Estimates for ideal, clean interfaces

formula, functional, remark, result
A15 Cr3Si(110)/B2 NdCd(110), estimated r²SCAN+rVV10, -, work of interfacial separation 3.42 J/m2
ζ-Fe2N-type W2C(010)/cubic Mo3Ga(110), estimated r²SCAN+rVV10, -, work of interfacial separation 5.82 J/m2
ReO3-type ScF3(110)/orthorhombic PdSe2(001), estimated r²SCAN+rVV10, -, work of interfacial separation 0.2 J/m2
Sb(0001) on B-ended MoB2(0001) (rhombohedral MoB2 structure), estimated r²SCAN+rVV10, "this method has passed no lab check, and failed one on pairs that react", work of separation (WoS) 0.82 J/m2
cubic Fe(100)/3R-CuCrO2(01-12), estimated r²SCAN+rVV10, this method failed a lab check: work of separation, work of interfacial separation 1.74 J/m2
cubic KCl(100)/orthorhombic BaI2(001), estimated r²SCAN+rVV10, -, work of interfacial separation 0.29 J/m2
hexagonal Ti(10-10)/cubic HfRu(110), estimated r²SCAN+rVV10, -, work of interfacial separation 4.43 J/m2
fcc Cu(110)/cubic Na2Se(110), estimated r²SCAN+rVV10, this method failed a lab check: work of separation, work of interfacial separation 0.92 J/m2
orthorhombic Cu3Sn(001)/tetragonal Mo2N(100), estimated r²SCAN+rVV10, -, work of interfacial separation 2.45 J/m2
hexagonal Sc5Si3(0001)/orthorhombic SrGa2Te4(010), estimated r²SCAN+rVV10, this method failed a lab check: work of separation, work of interfacial separation 1.62 J/m2
trigonal Ho2O2Se(01-11)/rhombohedral CaGa2As2(10-14), estimated r²SCAN+rVV10, -, work of interfacial separation 0.74 J/m2
B2 PrHg(100)/cubic LuMg(110), estimated r²SCAN+rVV10, -, work of interfacial separation 2.04 J/m2
trigonal ZrTe2(0001)/rhombohedral KHoS2(0001), estimated r²SCAN+rVV10, this method failed a lab check: work of separation, work of interfacial separation 0.3 J/m2
B1 LiF(100)/tetragonal Cu2CdSiTe4(001), estimated r²SCAN+rVV10, -, work of interfacial separation 0.26 J/m2
P63/mmc Os(10-11) on C2/m Hf2Te(100), estimated r²SCAN+rVV10, -, work of interfacial separation 3.72 J/m2
I4/mmm Gd2BiO2(001) on Fm-3m HfO2(110), estimated r²SCAN+rVV10, this method failed a lab check: work of separation, work of interfacial separation 2.13 J/m2
cubic Li2S(110)/cubic TbNiSb(110), estimated r²SCAN+rVV10, -, work of interfacial separation 0.8 J/m2
MAX-phase Zr2InN(10-10)/scheelite-type CaZnF4(112), estimated r²SCAN+rVV10, this method failed a lab check: work of separation, work of interfacial separation 1.12 J/m2
hexagonal TaB2(0001)/cubic AcH2(110), estimated r²SCAN+rVV10, -, work of interfacial separation 1.92 J/m2
MgB-ended MgB2(10−14) covered by NiAl(110), estimated r²SCAN+rVV10, "this method has passed no lab check, and failed one on pairs that react", work of separation (WoS) 2.3 J/m2
cubic Co2MnGa(110)/orthorhombic CoB(210), estimated r²SCAN+rVV10, -, work of interfacial separation 4.37 J/m2
hexagonal TiB2(10-12)/β-Co(111), estimated r²SCAN+rVV10, -, work of interfacial separation 4.32 J/m2
orthorhombic Sr3As4(110)/orthorhombic SrSnO3(010), estimated r²SCAN+rVV10, -, work of interfacial separation 1.53 J/m2
trigonal TiSe2(0001)/chalcopyrite AgAlTe2(101), estimated r²SCAN+rVV10, this method failed a lab check: work of separation, work of interfacial separation 0.22 J/m2